A fitted model's guesses for known or invented materials (not simulated directly)

When a neutral vacant Ti site (VTi) in tetragonal titanium aluminum antimonide (Ti$_{2}$AlSb$_{3}$) [P$\bar{4}$m2, No. 115] (Ti-rich conditions) is calculated with ML-DFT-r2SCAN, the ΔE$_{f}$ is 2.3 eV.

When a neutral S vacancy in BaAg2U2S7 [Pma2] (S-rich) is calculated with ML-r²SCAN+rVV10, the ΔE$_{f}$ is 1.2 eV.

We ran ML-r²SCAN+U on a neutral O vacancy in La2NiO4 [P42/ncm] (O-rich) and found that its ΔE$_{f}$ is 5.2 eV.

When a neutral vacant Mo site (VMo) in monoclinic sodium aluminum molybdate [C2/c, No. 15] (Mo-rich conditions) is calculated with ML-DFT-r2SCAN, the ΔE$_{f}$ is 11.7 eV.